# Surrogate-model predictions for real and hypothetical materials (not first-principles results)

Calculations on Zn2NiPa2O8 (C2/c) with ML-r2SCAN+U yield an effective hole mass of 2.92 mₑ.

With ML-r2SCAN+rVV10, we obtain for amorphous Zn₀.₇₁W₀.₁₉Al₀.₁O₁.₄₃ (remark: a learned potential made the glass) a formation energy per atom of -1.95 eV/atom.

Calculations on rhombohedral Ge₄As₂Te₇(0001) on top of tetragonal Bi₂O₂Se(103) with ML-r2SCAN+rVV10 (remark: this method failed a lab check) yield an interfacial work of separation of 0.41 J m-2.

Calculations on TiO₂(101) [I4₁/amd] on orthorhombic Gd₃GaO₆(110) with ML-r2SCAN+rVV10 with HSE06 band edges (remark: 4f levels left out) yield a VBO (TiO₂ − Gd₃GaO₆) of -0.70 eV.